Estimates, from a fitted model

For each compound: ML-estimated fundamental gap [eV]; ML-estimated coefficient of thermal conductivity [W m⁻¹ K⁻¹]; ML-estimated maximum zone-centre phonon frequency [cm⁻¹]; ML-estimated Debye temperature [kelvin]
CuBi0.7Al0.3S2 is 1.02 0.56 420 243
Li2EuSiS4 is 2.68 1.9 520 323
BDyO8V2 is 3.32 5.5 1200 452
Al9H8S is 2.48 7.3 1600 485
Fe0.98Ni0.02CuSe2 is 0.18 6.3 260 230
Mo0.3W0.7Se3 is 1.15 3.2 370 170
I0.99Cl0.01 is 1.26 0.71 200 101
Cs2AgBiI3.5Cl2.5 is 2.18 0.31 210 130
AlN0.9999C0.0001 (#216) is 5.26 240 660 960
Ba2SmInS5 is 2.85 0.9 360 250
BaF5IPb2 is 3.75 0.65 360 181
Be0.04Cd0.96S is 2.54 6.5 380 221
Gd4Ga0.85In0.15BiS9 is 2.11 0.78 380 258
Na3.6Li0.4Al4Si19 is 0.87 8 500 491
GaSiAgSe3.76S0.24 is 2.62 0.62 440 218
Li0.8K0.2Br is 7.11 1.2 220 219
Li0.3H0.7O is 3.51 2.0 2600 466
Nb2MnP2O11 is 2.60 2.2 1200 482
Sr3Te0.15Se1.85S is 3.71 3.7 220 271
Ni0.2Zn0.8C2S2N2 is 3.19 2.5 2200 224
Rb4Ag3Bi9S17 is 1.02 0.54 280 193
Na0.94Li0.06H2N is 3.63 2.6 3200 389
CsAsP4O12 is 5.43 1.7 1300 348
AlAg1.75Bi5.67Zn0.08S11 is 1.12 0.56 380 194